# ML estimates

When interstitial H in Cd4Se3S [P-43m] (in the growth that favours it most) is calculated with ML-r2SCAN with HSE06 band edges (remark: further charges may be stable), the E_f(q = -1, EF = E_VBM) is 3.85 eV.
We ran ML-r2SCAN+rVV10 with HSE06 band edges on a Ge vacancy in RaGeTe2 [Pnma, #62] (at the allowed chemical potentials that minimize its formation energy) (remark: further charges may be stable) and found that its E_f(q = -1, EF = E_VBM) is 1.38 eV.
We ran ML-r2SCAN with HSE06 band edges on a Ca vacancy in ZrCa6O8 [Fm-3m, #225] (at the allowed chemical potentials that minimize its formation energy) (remark: further charges may be stable) and found that its E_f(q = -1, EF = E_VBM) is 4.93 eV.
When interstitial H in InGa3N4 [P3m1] (in the growth that favours it most) is calculated with ML-r2SCAN with HSE06 band edges (remark: further charges may be stable), the E_f(q = -1, EF = E_VBM) is 4.26 eV.
We ran ML-r2SCAN+rVV10 with HSE06 band edges on Al on the Sn site in SnHgAg2Te3S [Cm, #8] (at the allowed chemical potentials that minimize its formation energy) (remark: further charges may be stable) and found that its E_f(q = -1, EF = E_VBM) is 1.08 eV.
We ran ML-r2SCAN+rVV10 with HSE06 band edges on interstitial H in MgZnSe2 [I-42d] (in the growth that favours it most) (remark: further charges may be stable) and found that its E_f(q = -1, EF = E_VBM) is 3.88 eV.
We ran ML-r2SCAN with HSE06 band edges on Cl on the O site in BeYPO [R-3m, #166] (at the allowed chemical potentials that minimize its formation energy) (remark: further charges may be stable) and found that its E_f(q = -1, EF = E_VBM) is 4.80 eV.
When Li on Cd's site in HgCdS2 [Pna21] (in the growth that favours it most) is calculated with ML-r2SCAN+rVV10 with HSE06 band edges (remark: further charges may be stable), the E_f(q = -1, EF = E_VBM) is 1.09 eV.
We ran ML-r2SCAN with HSE06 band edges on Br on the O site in WGd2O6 [P212121, #19] (at the allowed chemical potentials that minimize its formation energy) (remark: further charges may be stable) and found that its E_f(q = -1, EF = E_VBM) is 7.11 eV.
When a Se vacancy in Be2Hg2MgSe5 [I-4m2, #119] (at the allowed chemical potentials that minimize its formation energy) is calculated with ML-r2SCAN+rVV10 with HSE06 band edges (remark: further charges may be stable), the E_f(q = -1, EF = E_VBM) is 2.55 eV.
When Cl at an interstitial site in GeTe2O6 [P21/c, #14] (at the allowed chemical potentials that minimize its formation energy) is calculated with ML-r2SCAN with HSE06 band edges (remark: further charges may be stable), the E_f(q = -1, EF = E_VBM) is 5.79 eV.
We ran ML-r2SCAN with HSE06 band edges on Pd on the Cr site in ZrCr2Se5 [Cmc21, #36] (at the allowed chemical potentials that minimize its formation energy) (remark: further charges may be stable) and found that its E_f(q = -1, EF = E_VBM) is 1.79 eV.
When N on O's site in SrCa2O3 [P-3m1] (in the growth that favours it most) is calculated with ML-r2SCAN with HSE06 band edges (remark: further charges may be stable), the E_f(q = -1, EF = E_VBM) is 3.71 eV.
We ran ML-r2SCAN+rVV10 with HSE06 band edges on Mg on the Sb site in SbAs3Se6 [P21/m, #11] (at the allowed chemical potentials that minimize its formation energy) (remark: further charges may be stable) and found that its E_f(q = -1, EF = E_VBM) is 0.78 eV.
We ran ML-r2SCAN with HSE06 band edges on an As vacancy in BeSiAsP [Cc, #9] (at the allowed chemical potentials that minimize its formation energy) (remark: further charges may be stable) and found that its E_f(q = -1, EF = E_VBM) is 4.20 eV.
When Li on the Cd site in CdSiAs2 [I-42d, #122] (at the allowed chemical potentials that minimize its formation energy) is calculated with ML-r2SCAN with HSE06 band edges (remark: further charges may be stable), the E_f(q = -1, EF = E_VBM) is 0.80 eV.
We ran ML-r2SCAN with HSE06 band edges on antisite Se on the Zn sublattice in ordered ZnS0.125Se0.875 [F-43m, #216] (at the allowed chemical potentials that minimize its formation energy) (remark: further charges may be stable) and found that its E_f(q = -1, EF = E_VBM) is 3.96 eV.
We ran ML-r2SCAN+rVV10 with HSE06 band edges on C on the Sb site in SnMgAsSb [I212121, #24] (at the allowed chemical potentials that minimize its formation energy) (remark: further charges may be stable) and found that its E_f(q = -1, EF = E_VBM) is 3.25 eV.
When F on the O site in LaSbO4 [P21/c, #14] (at the allowed chemical potentials that minimize its formation energy) is calculated with ML-r2SCAN with HSE06 band edges (remark: further charges may be stable), the E_f(q = -1, EF = E_VBM) is 4.81 eV.
We ran ML-r2SCAN with HSE06 band edges on Mn on the Zn site in AlZnAsSe [R3m, #160] (at the allowed chemical potentials that minimize its formation energy) (remark: further charges may be stable) and found that its E_f(q = -1, EF = E_VBM) is 2.93 eV.
When O vacancy in FeNbO4 [C2/m] (in the growth that favours it most) is calculated with ML-r2SCAN with HSE06 band edges (remark: further charges may be stable), the E_f(q = -1, EF = E_VBM) is 5.68 eV.
When a Sn vacancy in Zr4Si2Sn3O17 [I41/amd, #141] (at the allowed chemical potentials that minimize its formation energy) is calculated with ML-r2SCAN with HSE06 band edges (remark: further charges may be stable), the E_f(q = -1, EF = E_VBM) is 4.22 eV.
When a Mg vacancy in Al2Mg2Te5 [P-3m1, #164] (at the allowed chemical potentials that minimize its formation energy) is calculated with ML-r2SCAN+rVV10 with HSE06 band edges (remark: further charges may be stable), the E_f(q = -1, EF = E_VBM) is 1.73 eV.
We ran ML-r2SCAN with HSE06 band edges on O on the P site in Zn7P10 [Fdd2, #43] (at the allowed chemical potentials that minimize its formation energy) (remark: further charges may be stable) and found that its E_f(q = -1, EF = E_VBM) is 3.67 eV.
We ran ML-r2SCAN+rVV10 with HSE06 band edges on H at an interstitial site in BaNaAs [P-6m2, #187] (at the allowed chemical potentials that minimize its formation energy) (remark: further charges may be stable) and found that its E_f(q = -1, EF = E_VBM) is 1.57 eV.
When N on the O site in WLu2O6 [P212121, #19] (at the allowed chemical potentials that minimize its formation energy) is calculated with ML-r2SCAN with HSE06 band edges (remark: further charges may be stable), the E_f(q = -1, EF = E_VBM) is 4.65 eV.
We ran ML-r2SCAN with HSE06 band edges on Sn on Bi's site in CsRbBi2PdPb [P212121] (in the growth that favours it most) (remark: further charges may be stable) and found that its E_f(q = -1, EF = E_VBM) is 0.75 eV.
We ran ML-r2SCAN+rVV10 with HSE06 band edges on a Se vacancy in Zn2CdCaSe4 [I-42m, #121] (at the allowed chemical potentials that minimize its formation energy) (remark: further charges may be stable) and found that its E_f(q = -1, EF = E_VBM) is 4.21 eV.
When H at an interstitial site in ordered ZnSe0.25S0.75 [P-43m, #215] (at the allowed chemical potentials that minimize its formation energy) is calculated with ML-r2SCAN with HSE06 band edges (remark: further charges may be stable), the E_f(q = -1, EF = E_VBM) is 4.37 eV.
We ran ML-r2SCAN+rVV10 with HSE06 band edges on a Cd vacancy in CdLiSb [P4/nmm, #129] (at the allowed chemical potentials that minimize its formation energy) (remark: further charges may be stable) and found that its E_f(q = -1, EF = E_VBM) is 0.90 eV.
We ran ML-r2SCAN with HSE06 band edges on N on O's site in BaSO4 [Pnma] (in the growth that favours it most) (remark: further charges may be stable) and found that its E_f(q = -1, EF = E_VBM) is 6.40 eV.
We ran ML-r2SCAN with HSE06 band edges on O on the Ga site in GaP [P63mc, #186] (at the allowed chemical potentials that minimize its formation energy) (remark: further charges may be stable) and found that its E_f(q = -1, EF = E_VBM) is 4.31 eV.